# ML estimates for possibly hypothetical materials (not calculations)

Nb2Ni7O19Sr3V (P-3m1) was studied in ML-HSE06 (remark: without LO-TO splitting), where its maximum zone-center phonon frequency (no LO-TO splitting) equals 852 cm-1.